# Properties predicted by machine learning for real and hypothetical materials

Calculations on amorphous potassium sodium oxide (K0.64Na0.36O0.5) with ML-r2SCAN+rVV10 (remark: a learned potential made the glass) yield a formation energy E_f of -1.36 eV atom⁻¹. With ML-r2SCAN+rVV10, we obtain for amorphous Sc71N18H11 at 2.304 g/cm³ (remark: a learned potential made the glass) a formation energy E_f of -0.71 eV atom⁻¹. With ML-r2SCAN+rVV10, we obtain for amorphous zinc silicon oxide (Si/(Zn+Si) = 0.42) (remark: a learned potential made the glass) a formation energy E_f of -2.29 eV atom⁻¹. Calculations on amorphous Ti92Zr8 oxide with ML-r2SCAN+rVV10 (remark: a learned potential made the glass) yield a formation energy E_f of -3.32 eV atom⁻¹. Calculations on amorphous Si14Se55Te31 with ML-r2SCAN+rVV10 (remark: a learned potential made the glass) yield a formation energy E_f of -0.11 eV atom⁻¹. Calculations on amorphous AlBON (32.1 at.% Al, 10.7 at.% B, 43.5 at.% O and 13.7 at.% N) with ML-r2SCAN+rVV10 (remark: a learned potential made the glass) yield a formation energy E_f of -2.56 eV atom⁻¹. With ML-r2SCAN+rVV10, we obtain for amorphous SiCaON (36.9 at.% Si, 3.6 at.% Ca, 23.8 at.% O and 35.7 at.% N) (remark: a learned potential made the glass) a formation energy E_f of -1.79 eV atom⁻¹. With ML-r2SCAN+rVV10, we obtain for amorphous Au–Si–C (33 at.% Au, 46 at.% Si and 21 at.% C, density 2.584 g/cm³) (remark: a learned potential made the glass) a formation energy E_f of 0.08 eV atom⁻¹.